Neural-network predictions for possibly hypothetical materials:

ML-r2SCAN with HSE06 band edges run on Ti₃Sb on top of AlN(0001) (remark: this method failed a lab check) finished: n-type Schottky barrier height = 2.39 eV
ML-r2SCAN run on intermetallic Y₃Cu₆Sn₅ (Immm, no. 71) finished: intrinsic resistivity at 300 K = 29.6 micro-ohm cm
ML-r2SCAN run on Y2MgTa2B2N3 (I-42m) finished: G = 130 GPa
ML-r2SCAN run on Hf5Sn3 on CdS(10-10) finished: interface energy = -0.48 J m⁻²
ML-r2SCAN run on non-crystalline GaGeTe (atomic ratio Ga:Ge:Te = 36:17:47) (remark: a learned potential made the glass) finished: total dielectric constant (electronic + ionic) = 17.9
ML-r2SCAN+rVV10 with HSE06 band edges run on BaTe₂ (barium telluride) (I4/mcm, no. 140), At incorporated on the Te sublattice (AtTe), in the growth regime where the defect forms most readily (remark: further charges may be stable) finished: ΔHf (EF = E_VBM + Eg/2) = 1.13 eV
ML-r2SCAN run on CoFe₂IrScY (Cm, no. 8) finished: estimated electronic band gap = 0.00 eV
ML-r2SCAN run on intermetallic LiMgNi₂Ga₂ (P3̄m1, no. 164), (0001) surface finished: electron work function = 3.03 eV
ML-r2SCAN+U run on Cd₂Na₃O₆Sb (C2/m, no. 12), (312̄) surface, from the bulk band edges finished: ionization energy = 5.33 eV
ML-r2SCAN+rVV10 run on rhombohedral Tl₂O(0001) on a tetragonal CuInSe₂(110) substrate (remark: this method failed a lab check) finished: interface separation energy = 0.33 J m⁻²
ML-r2SCAN+rVV10 run on non-crystalline GaAsTe (atomic ratio Ga:As:Te = 14:25:61) (remark: a learned potential made the glass) finished: Young's modulus (Y) = 21.7 GPa
ML-r2SCAN+rVV10 with HSE06 band edges run on Tl(0001) on ZnWO4(010) (wolframite structure) finished: n-type Schottky barrier height = 0.40 eV
ML-r2SCAN run on intermetallic SrPt₂Zn₉ (I4₁/amd, no. 141) finished: G = 37.1 GPa
ML-r2SCAN run on CaMgBe4O4 (Cmm2) finished: r2SCAN-calculated ε_inf = 4.82
ML-r2SCAN run on TiSb₂ on top of InGaP₂(001) finished: interface energy = 0.70 J m⁻²
ML-r2SCAN run on intermetallic ScBe₂ (P6₃/mmc, no. 194) finished: plasma frequency ωp = 4.00 eV